Estimates, from a fitted model

For each compound: ML-estimated Debye temperature θ_D [kelvins]; ML-estimated heat of formation [eV/at.]
intermetallic ZrCu₂Al: 340 -0.40
CsZrSN: 240 -1.58
SrHfTa4Cd6O19: 380 -2.54
Ti2CuO4: 540 -2.70
TaAs4S8: 210 -0.38
intermetallic TmScTa: 230 -0.03
CsP₂H₅RuC₂O₆: 250 -1.32
GdCuGe: 300 -0.70
rubidium yttrium tungsten oxide (RbYW₂O₆): 410 -2.54
Ge₂AgSb₃ [F-43m, cubic]: 210 0.06
La2Ir2O7 [Fd-3m]: 400 -2.30
intermetallic La(GaPt)₂: 180 -0.97
tantalum manganese tin telluride (TaMnSn₅Te₁₀): 170 -0.33
barium strontium iron oxide (Ba₀.₇₆Sr₀.₂₄FeO₃): 440 -2.26
LuGeS: 310 -1.48
SbAu₂ [Fd-3m, cubic]: 160 -0.01
CaGeP: 350 -0.79
BaSbSe: 190 -1.44
strontium magnesium antimonide (Sr₂MgSb₂): 230 -1.03
Pd(WO₄)₂: 330 -1.68
iron tin bromide (FeSn₃Br₁₅): 120 -0.74
Ag5Ba2S6: 190 -0.83
NaFeSi₂S₆: 280 -0.93
KNa₂Si₁₂Tb₃O₃₀: 490 -3.23
SeF: 150 -0.97
cerium vanadium nickel germanide (Ce₂VNi₇Ge₄): 310 -0.54
GdGa5Co: 350 -0.46
potassium boride (K₃B₂₀): 870 -0.15
Sr₈Zn₄.₅₁Si₄Ge₃₇.₄₉: 290 -0.24
intermetallic BaAu₂Bi₂: 130 -0.54
BiFeAsO₀.₉₅F₀.₀₅: 190 -0.67
intermetallic BaCo₂Bi₂: 170 -0.27